B10H16CdBr2O4S4 [P-1]
functional: ML-r2SCAN and r2SCAN+rVV10
optical dielectric constant: 2.95